# Approximate values from a learned model

We ran ML-DFT-r2SCAN on neutral Va_{Ag} in Ba3La3Ag2Sn6 in P-1, no. 2 (under silver-rich conditions) and found that its E_form is 0.72 eV. We ran ML-DFT-r2SCAN on neutral Va_{N} in La2GaN3 in Cmc21, no. 36 (under nitrogen-rich conditions) and found that its E_form is 2.24 eV. When LuPO4(100) [I41/amd] on a CdP2(100) [Pna21] substrate is calculated with ML-r2SCAN+rVV10 with HSE06 band edges, the valence-band edge of the film above that of the substrate is -3.84 eV. When a TiPd4P(10-12) slab in P6/mmm, no. 191 is calculated with ML-DFT-r2SCAN, the E_vac − EF is 4.70 eV. When amorphous Ta64Te36 oxide is calculated with ML-DFT-r2SCAN (remark: a learned potential made the glass), the static relative permittivity εr is 20.4. We ran ML-DFT-HSE06 on LiCaV3O9 in P-1 and found that its ε_inf is 3.47. When Hf migration by the vacancy mechanism in Hf4C5 in Pbam (path: the easiest) is calculated with ML-r2SCAN on a learned potential's paths, the migration barrier is 3.21 eV. When Sr5Re2O9 in P321, no. 150 is calculated with ML-DFT-r2SCAN, the predicted band gap is 1.84 eV. We ran ML-DFT-r2SCAN on neutral Va_{Sn} in Ta5PtSn2 in P-4m2, no. 115 (under tin-rich conditions) and found that its E_form is 3.41 eV. When a-La0.46Ti0.28Ta0.26O1.9 is calculated with ML-r2SCAN with HSE06's shift (remark: a learned potential made the glass; this method failed a lab check), the predicted Eg (Tauc) is 4.64 eV. When a PbDy2O2(105) slab in I4/mmm, no. 139 is calculated with ML-DFT-r2SCAN, the γ_surf is 0.97 J/m^2. When Y6GaCoGe2C in P4/mmm, no. 123 is calculated with ML-DFT-r2SCAN, the predicted band gap is 0.00 eV. We ran ML-r2SCAN+rVV10 with HSE06 band edges on Sb(0001) [R-3m] on BaTiS3(100) [Pm-3m] (remark: this method failed a lab check) and found that its barrier height ΦBn is 0.03 eV. When the ScPd3/Ga2AsP(110) interface is calculated with ML-DFT-r2SCAN, the interface energy is 0.37 J/m^2. We ran ML-DFT-HSE06 on In_{Ba} in barium selenide (BaSe) in P3221, no. 154 (remark: further charges may be stable) and found that its ε(+/0) − Ev is 1.44 eV. When Be3Al2Si6O18 beryl is calculated with ML-DFT-HSE06, the predicted band gap is 7.13 eV. We ran ML-r2SCAN+rVV10 on amorphous Zr57Al25Te18 oxide (remark: a learned potential made the glass) and found that its density (d) is 5.02 g/cc. We ran ML-DFT-HSE06 on amorphous Si54Ta7Se27Te12 (remark: a learned potential made the glass) and found that its predicted bandgap without tail states is 1.98 eV. We ran ML-r2SCAN+rVV10 on a-Sr0.44Mg0.32Al0.24O1.12 (remark: a learned potential made the glass) and found that its Young's modulus E is 79 GPa. We ran ML-RPBE on a Zr4YN5(010) slab in Immm, no. 71 and found that its ΔE_ads(CO) at the RPBE level is -0.70 eV. We ran ML-DFT-r2SCAN on amorphous La46Co42Pb12 oxide (remark: a learned potential made the glass) and found that its static relative permittivity εr is 20.2. When PtSn2(110) [Fm-3m] on CuGaS2(110) [I-42d] is calculated with ML-r2SCAN+rVV10 with HSE06 band edges (remark: this method failed a lab check), the barrier height ΦBn is 1.18 eV. When Y2MnS4 in Fd-3m is calculated with ML-DFT-r2SCAN, the effective mass of electrons is 0.53 m0. When KLi3ScBrO3 in P-1 is calculated with an ML model of an optimally tuned hybrid with spin-orbit coupling, the predicted band gap is 7.24 eV. We ran ML-DFT-r2SCAN on a Ca2SeS(21-34) slab in R-3m, no. 166 (from the bulk band edges) and found that its IP is 5.02 eV. When the NiAl/SiGe(110) interface is calculated with ML-r2SCAN with HSE06 band edges (remark: this method failed a lab check), the barrier height ΦBn is 0.63 eV. When I41/a CaMoO4(001) on P21 HfZrO4(001) [ferroelectric hafnia (100)] is calculated with ML-r2SCAN+rVV10 with HSE06 band edges, the valence-band edge of the film above that of the substrate is -0.57 eV. We ran ML-DFT-r2SCAN on Hf at infinite dilution in α-chromium metal and found that its ΔH_sol (elemental solute reference) is 1.44 eV. When a-La0.85Hf0.15O1.57 is calculated with ML-r2SCAN+rVV10 (remark: a learned potential made the glass), the ΔEf is -3.71 eV per atom. When InAs/CdSe, (001) orientation, at the in-plane lattice constant of InAs is calculated with ML-HSE06+SOC (remark: this method failed a lab check), the valence-band edge of the first layer above that of the second layer is 0.76 eV. When Cs2Li3AuO4 in P1, no. 1 is calculated with ML-DFT-r2SCAN, the predicted band gap is 2.40 eV. When RbDyS2 in R-3m, no. 166 is calculated with ML-r2SCAN and r2SCAN+rVV10, the static εr is 11.0.